Surrogate-model predictions for possibly hypothetical materials (not first-principles results):

With ML-r²SCAN+rVV10, we obtain for CuPd(110)/MoSi-terminated Mo5Si3(110) (remark: this method failed a lab check) a work of separation (WoS) of 4.0 J m⁻².